Properties predicted by machine learning for materials that may not exist (not calculations):

compound & symmetry & method & 450 nm reflectance [%] \\
\hline
Ni$_{2}$GaP & P2$_{1}$/c & ML-r2SCAN & 49.0 \\
AgCu$_{2}$AuSe$_{4}$ & I-42m & ML-r2SCAN+rVV10 & 18.1 \\